Estimates, from a fitted model

For each compound: ML-estimated lattice constant c [angstroms]; ML-estimated Debye temperature [K]
CrSi2Os2 (No. 139): 8.0 365
Sc4VW7 (No. 164): 7.8 310
RbCaAs (No. 129): 8.8 202
NdMnSn3 (No. 194): 8.4 215
ErMn2Ge2 (I4/mmm): 10.9 326
Dy0.6Gd0.4VO4 (No. 141): 6.3 401
TbCu9.37Ga2.63 (No. 139): 9.5 321
LuIr6Ge4 (P-6m2): 4.59 285
CeBrPb (No. 189): 7.2 160
Sm0.7Dy0.3VO4 (No. 141): 6.4 404
Pb3LuRu2O8.8Se0.2 (No. 194): 13.4 276
Tm2S2Se (No. 164): 10.3 255
CaSiWO6 (P-31c): 6.7 467
H4Mo2Se4N6F5 (No. 148): 10.2 198
Rb1.92Cs0.08CaSe2O6 (No. 166): 15.1 280
Zn2.79In0.21As2 (I41/acd): 16.1 261
Cs3S4 (No. 166): 10.4 143
CuAgHgGeSe4 (No. 82): 11.4 191
Ge2Ag2Tb (No. 139): 11.0 277
NbCuGe (P63/mmc): 6.0 393
Gd3Ni29Si4B10 (No. 129): 6.6 418
EuRe2Cd10 (P42/nnm): 5.5 196
NiCo2Ge2 (No. 139): 7.2 391
Li3YP2O8 (No. 164): 7.0 563